compound  space group  system  functional  remark  result
Rh2ZrS5  P3  P on S's site, in the growth that favours it most  ML-r2SCAN+rVV10 with HSE06 band edges  further charges may be stable  midgap formation energy 1.39 eV
Ca4YO(BO3)3  Cm  interstitial H, in the growth that favours it most  ML-r2SCAN with HSE06 band edges  further charges may be stable  midgap formation energy 1.35 eV
Ca2NF (calcium nitride fluoride)  Fd-3m, no. 227  C atom occupying a N lattice site (C_N), growth conditions giving the lowest defect formation energy  ML-r2SCAN with HSE06 band edges  further charges may be stable  midgap formation energy 2.22 eV
BaS3 (barium trisulfide)  P-42_1m, no. 113  interstitial Rb (Rb_i), growth conditions giving the lowest defect formation energy  ML-r2SCAN+rVV10 with HSE06 band edges  further charges may be stable  midgap formation energy 2.45 eV
Mg3In4Ir2Se12  R3  O on Se's site, in the growth that favours it most  ML-r2SCAN+rVV10 with HSE06 band edges  further charges may be stable  midgap formation energy 1.72 eV
Ge4Se9  Pca2_1, no. 29  C atom occupying a Se lattice site (C_Se), growth conditions giving the lowest defect formation energy  ML-r2SCAN+rVV10 with HSE06 band edges  further charges may be stable  midgap formation energy 3.34 eV
CuGe2AlSe4  I-42m, no. 121  Al antisite on the Ge site (Al_Ge), growth conditions giving the lowest defect formation energy  ML-r2SCAN with HSE06 band edges  further charges may be stable  midgap formation energy 1.01 eV
LiSrP3O9  P-1, no. 2  Sr antisite on the P site (Sr_P)  an ML model of the study of a defect (r2SCAN, against HSE06's band edges)  further charges may be stable  mid-gap defect formation energy in the most favourable chemical-potential limit 3.59 eV
BiInS3  Cmc2_1, no. 36  S vacancy defect (Vac_S), growth conditions giving the lowest defect formation energy  ML-r2SCAN+rVV10 with HSE06 band edges  further charges may be stable  midgap formation energy 0.92 eV
HgBeTe2  I-42d, no. 122  Si atom occupying a Be lattice site (Si_Be), growth conditions giving the lowest defect formation energy  ML-r2SCAN+rVV10 with HSE06 band edges  further charges may be stable  midgap formation energy 1.41 eV
Ca2SiO4 (calcium orthosilicate)  I4/mmm, no. 139  interstitial Li (Li_i)  an ML model of the study of a defect (r2SCAN, against HSE06's band edges)  further charges may be stable  mid-gap defect formation energy in the most favourable chemical-potential limit 1.91 eV
MgSn2O5  Cmcm, no. 63  N atom occupying an O lattice site (N_O), growth conditions giving the lowest defect formation energy  ML-r2SCAN with HSE06 band edges  further charges may be stable  midgap formation energy 3.05 eV
MgCd3O4  Cm  Mg on Cd's site, in the growth that favours it most  ML-r2SCAN with HSE06 band edges  further charges may be stable  midgap formation energy -0.07 eV
Cu3In2GaSe6  C2  Mg on Cu's site  an ML model of the study of a defect (r2SCAN, against HSE06's band edges)  further charges may be stable  mid-gap defect formation energy in the most favourable chemical-potential limit 0.13 eV
Cu2GaAlO4  I-4, no. 82  Al vacancy defect (Vac_Al), growth conditions giving the lowest defect formation energy  ML-r2SCAN with HSE06 band edges  further charges may be stable  midgap formation energy 1.80 eV
Ba8Sr8HfTi15O48  Imm2  O vacancy, in the growth that favours it most  ML-r2SCAN with HSE06 band edges  further charges may be stable  midgap formation energy -2.72 eV
Be8Zn5Cr3In3O22  Cmcm, no. 63  C atom occupying an In lattice site (C_In), growth conditions giving the lowest defect formation energy  ML-r2SCAN with HSE06 band edges  further charges may be stable  midgap formation energy 3.02 eV
Cu2Al2Se3S  C2, no. 5  Fe atom occupying a Cu lattice site (Fe_Cu), growth conditions giving the lowest defect formation energy  ML-r2SCAN with HSE06 band edges  further charges may be stable  midgap formation energy 0.62 eV
NASICON-type NaHf2(AsO4)3  -  Al atom occupying a Hf lattice site (Al_Hf), growth conditions giving the lowest defect formation energy  ML-r2SCAN with HSE06 band edges  further charges may be stable  midgap formation energy 0.75 eV
BiAlSe3  R3m, no. 160  interstitial Ag (Ag_i)  an ML model of the study of a defect (r2SCAN+rVV10, against HSE06's band edges)  further charges may be stable  mid-gap defect formation energy in the most favourable chemical-potential limit 0.65 eV
Bi7Sb9O24  P1  Ge on Sb's site  an ML model of the study of a defect (r2SCAN+rVV10, against HSE06's band edges)  further charges may be stable  mid-gap defect formation energy in the most favourable chemical-potential limit 1.24 eV
Ca5ZnO6  C2/m, no. 12  S atom occupying an O lattice site (S_O), growth conditions giving the lowest defect formation energy  ML-r2SCAN with HSE06 band edges  further charges may be stable  midgap formation energy 2.13 eV
Al2GeSe  I-42d, no. 122  Si atom occupying an Al lattice site (Si_Al), growth conditions giving the lowest defect formation energy  ML-r2SCAN with HSE06 band edges  further charges may be stable  midgap formation energy 1.25 eV
ScPSe4  I4_1/amd, no. 141  interstitial H (H_i), growth conditions giving the lowest defect formation energy  ML-r2SCAN+rVV10 with HSE06 band edges  further charges may be stable  midgap formation energy 1.45 eV